Estimated by a model fitted to DFT

surrogate HSE06 hybrid DFT gives the complex formed by a Mg dopant on a Hf site and a Cu dopant on a Hf site (Mg_Hf–Cu_Hf) in baddeleyite-type hafnium dioxide (remark: shallow levels aren't counted) an ε(0/-) − Ev of 0.89 eV.